Estimates from a network trained on simulations for known or invented materials (not first-principles results):

ML-RPBE gives the (001) surface of TiNi2Al3 (P4/mmm) an adsorption energy of H by RPBE of -0.5 eV.
an ML model of the study of adsorption in HSE06 (starting from r²SCAN's structures) predicts that a (10-14)-oriented ErLaN₂ surface (R-3m, No. 166) has an adsorption energy of O by HSE06 of 0.6 eV.
ML-RPBE gives a (10-11)-oriented La₈Ni₁₆H₄C₉N surface (P3m1, No. 156) an adsorption energy of HCOO by RPBE of -2.6 eV.
ML-DFT (r2SCAN) predicts that a (013)-oriented DyAsTe surface (Pnma, No. 62) has an adsorption energy of H by r2SCAN of 0.2 eV.